Surrogate-model predictions

Q: What does estimated r²SCAN+rVV10 give for RuO2 (110) grown on Cr3C2 (001)?
A: The work of separation is 3.8 J/m².

Q: What does estimated r²SCAN+rVV10 give for Pnma PtGe(001) on P4/mmm CuAu(001)?
A: The work of separation is 2.9 J/m².

Q: What does estimated r²SCAN+rVV10 give for Pt (111) grown on RbYS2 (10-14) (remark: this method failed a lab check: work of separation)?
A: The work of separation is 1.3 J/m².

Q: What does estimated r²SCAN+rVV10 give for I4/mmm NbGa3(001) on Fm-3m Au(100)?
A: The work of separation is 2.8 J/m².

Q: What does estimated r²SCAN+rVV10 give for P63/mmc Be(10-10) on Pm-3n Mo3Ge(100)?
A: The work of separation is 3.9 J/m².

Q: What does estimated r²SCAN+rVV10 give for AgAlSe2 (101) grown on CaNb2O4 (100)?
A: The work of separation is 1.1 J/m².

Task: estimate the estimated r²SCAN+rVV10 result for Rh (111) grown on RuAs2 (010) (remark: this method failed a lab check: work of separation).
Answer: work of separation 3.1 J/m²

Task: estimate the estimated r²SCAN+rVV10 result for AuZn (110) grown on Nb3Sn (110).
Answer: work of separation 3.9 J/m²

Q: What does estimated r²SCAN+rVV10 give for Cmcm CaAg(111) on Fm-3m La(111)?
A: The work of separation is 1.5 J/m².

Q: What does estimated r²SCAN+rVV10 give for K(110) on ZrC(110) (rock salt structure) (remark: this method has passed no lab check, and failed one on pairs that react)?
A: The work of separation is 1 J/m².

Q: What does estimated r²SCAN+rVV10 give for Fe3Al (111) grown on Er (0001)?
A: The work of separation is 3.3 J/m².

Task: estimate the estimated r²SCAN+rVV10 result for Pm-3m Cu3Au(111) on P213 CoSi(111).
Answer: work of separation 2.9 J/m²

Q: What does estimated r²SCAN+rVV10 give for R-3m NaRhO2(10-14) on P4/nmm NdOCl(001)?
A: The work of separation is 0.6 J/m².

Task: estimate the estimated r²SCAN+rVV10 result for LaMg (110) grown on CaTiO3 (001) (remark: this method failed a lab check: work of separation).
Answer: work of separation 2.2 J/m²

Q: What does estimated r²SCAN+rVV10 give for Ia-3 Dy2O3(110) on R-3m CaCN2(01-12)?
A: The work of separation is 1.2 J/m².

Task: estimate the estimated r²SCAN+rVV10 result for Ag (100) grown on TaMoN (001).
Answer: work of separation 1.6 J/m²

Q: What does estimated r²SCAN+rVV10 give for Mo2B (001) grown on CoPt (001)?
A: The work of separation is 5.7 J/m².

Q: What does estimated r²SCAN+rVV10 give for SrMg2Sb2 (0001) grown on SiC2N4 (111)?
A: The work of separation is 1.1 J/m².

Task: estimate the estimated r²SCAN+rVV10 result for PbTe (111) grown on PrSF (001).
Answer: work of separation 0.3 J/m²

Task: estimate the estimated r²SCAN+rVV10 result for Fm-3m YP(100) on Pnma TiB(210).
Answer: work of separation 2.2 J/m²

Task: estimate the estimated r²SCAN+rVV10 result for Rh(111) on SiO2(110) (rutile structure) (remark: this method failed a lab check: a work of adhesion's change between two substrates).
Answer: work of separation 1 J/m²

Task: estimate the estimated r²SCAN+rVV10 result for NbAu2 (10-11) grown on Pd4Se (001).
Answer: work of separation 3.4 J/m²

Task: estimate the estimated r²SCAN+rVV10 result for Cu(111) on PtCoO2(01−12) (delafossite structure) (remark: this method has passed no lab check, and failed one on pairs that react).
Answer: work of separation 2.2 J/m²

Task: estimate the estimated r²SCAN+rVV10 result for P21212 Pd7Se4(110) on Pmc21 AlGaN2(010) [wurtzite (10-10)] (remark: this method failed a lab check: work of separation).
Answer: work of separation 1.7 J/m²

Task: estimate the estimated r²SCAN+rVV10 result for P-31m BaSb2O6(10-12) on P4/nmm BiOCl(001).
Answer: work of separation 0.5 J/m²

Q: What does estimated r²SCAN+rVV10 give for LaSn3 (100) grown on Mo (100)?
A: The work of separation is 3.2 J/m².

Q: What does estimated r²SCAN+rVV10 give for R-3m HgIn(11-20) on Fm-3m Cu(100)?
A: The work of separation is 2.1 J/m².

Task: estimate the estimated r²SCAN+rVV10 result for BaPd (010) grown on NiSi (001).
Answer: work of separation 1.9 J/m²

Q: What does estimated r²SCAN+rVV10 give for Mo2GaC (0001) grown on Sr2B2O5 (001) (remark: this method failed a lab check: work of separation)?
A: The work of separation is 1.3 J/m².

Task: estimate the estimated r²SCAN+rVV10 result for BiI3 (01-12) grown on cubic GaN (110).
Answer: work of separation 0.5 J/m²

Task: estimate the estimated r²SCAN+rVV10 result for cubic SrZrO3 (110) grown on BeSe (110).
Answer: work of separation 1.1 J/m²

Task: estimate the estimated r²SCAN+rVV10 result for Ni3P (110) grown on TiCoSb (100) (remark: this method failed a lab check: work of separation).
Answer: work of separation 2.8 J/m²